Q: What does ML-r2SCAN+rVV10 with HSE06 band edges give for P-3m1 Li2CeP2(0001) on Fm-3m GeTe(110)?
A: The valence offset (film less substrate) is -0.99 eV.

Q: What does ML-r2SCAN+rVV10 with HSE06 band edges give for P-31m BaSb2O6(10-12) on C2221 BaNb2O6(021)?
A: The valence offset (film less substrate) is -0.49 eV.

Task: estimate the ML-r2SCAN+rVV10 with HSE06 band edges result for RbLuO2 (10-14) on a BeS (110) substrate.
Answer: valence offset (film less substrate) 0.03 eV

Task: estimate the ML-r2SCAN+rVV10 with HSE06 band edges result for P4/nmm LaSF(001) on P4/nmm AcOBr(001).
Answer: valence offset (film less substrate) 0.71 eV

Q: What does ML-r2SCAN+rVV10 with HSE06 band edges give for R-3m SrCN2(01-12) on Pnma Ca2Si(100)?
A: The valence offset (film less substrate) is -3.33 eV.

Q: What does ML-r2SCAN+rVV10 with HSE06 band edges give for InGaP2 (001) [zincblende (100)] on an AgI (100) substrate?
A: The valence offset (film less substrate) is 0.36 eV.

Task: estimate the ML-r2SCAN+rVV10 with HSE06 band edges result for Pnma GeS(100) on P42/mnm TiO2(110), fit 2.
Answer: valence offset (film less substrate) 2.65 eV

Q: What does ML-r2SCAN+rVV10 with HSE06 band edges give for P63/m Si3N4(10-10) on Pm-3m SrTiO3(100), fit 3?
A: The valence offset (film less substrate) is 1.11 eV.